Estimates, from a fitted model

Columns: ML-estimated band gap energy [eV]; ML-estimated total thermal conductivity [W/mK]; ML-estimated bulk modulus [gigapascals]; ML-estimated θ_D [K]; ML-estimated enthalpy of formation from the elements [eV/atom]
hexagonal HfSe0.6S1.4 (#194): 1.64 5.7 37.6 217 -1.70
Li2ZnSi2S6: 4.06 2.23 37.2 346 -1.10
In4SeBrCl9: 3.54 0.72 19.1 160 -1.23
KCd2.8Mg1.2As3: 0.69 1.58 38.6 217 -0.47
Ag3GaO3: 1.86 1.40 89 193 -0.86
K3Ta2Sb0.75As0.25S11: 2.13 0.85 19.4 200 -0.93
Sr4Y2InP3O16: 5.38 1.57 105 462 -3.24
Ba3GeCl2O4: 4.86 1.51 52 258 -2.84
B6Ca10O51Si16: 7.82 2.61 114 649 -3.23
K2Dy3Tl4SbSe10: 1.37 0.54 30.8 165 -1.21
CeCd3As3: 0.39 1.88 57 221 -0.58
HoIn0.02Sb0.98Pt0.92: 0.22 2.42 125 259 -1.26
ZnSiSb0.16As1.84: 1.69 8.3 75 342 -0.24
CeTl3N4: 1.04 5.2 84 238 -0.05
Gd0.8Ni0.2S1.01O0.015: 1.02 1.36 80 280 -2.06
K2Hg3Si2O8: 3.35 1.40 61 244 -1.86
TmMg2VO6: 3.23 3.43 123 509 -3.13
Fd-3m Cr2Cu0.7Ni0.3S4: 0.67 2.12 95 350 -0.79
lithium tetraselenophosphate: 2.52 1.76 27.4 209 -0.89
K0.4Na1.6Dy2Ti3O10: 3.43 1.83 147 531 -3.29
Sc2Cd0.25Ba0.75Se4: 1.59 1.16 60 251 -1.92
Ba5Y2SnAl2O13: 4.70 1.44 108 382 -3.25
Li0.97Na0.03O2: 1.76 2.87 38.9 519 -0.99
Cd0.25Zn0.75Fe2O4: 1.85 6.4 175 515 -1.71